| Crystal | Space group | System | Functional | Remark | Result |
|---|---|---|---|---|---|
| Y6Tl2N | Fm-3m | - | ML-r2SCAN | - | E_f -0.7 eV/atom |
| H2GaF5 | Cmcm, #63 | - | ML-HSE06 | - | optical permittivity ε_opt 1.9 |
| RbOH·H2O | Cmc2_1, #36 | Ca_Rb | ML-r²SCAN with HSE06 band edges | further charges may be stable | (+/0) level relative to the valence band maximum 6.1 eV |
| In4TaAsO10 | Pbcm, #57 | calculated at 300 K | ML-r2SCAN | - | isotopically pure κph 3 W/m·K |
| 2L-CoSb2Se3Cl2 | - | - | ML-r²SCAN+rVV10 | this method failed a lab check | interfacial work of separation 0.30 J/m2 |
| CaMg2Bi2(0001) covered by Co2AlSi2(0001) | - | - | ML-r²SCAN+rVV10 with HSE06 band edges | this method failed a lab check | electron barrier height 0.6 eV |
| non-crystalline As31Ge10Si12S47 | - | - | ML-r²SCAN+D3 | a learned potential made the glass | predicted electronic band gap ignoring tail states 2.0 eV |
| GaPdFe2 | P6_3cm, #185 | - | ML-r2SCAN | - | shear modulus G 48 GPa |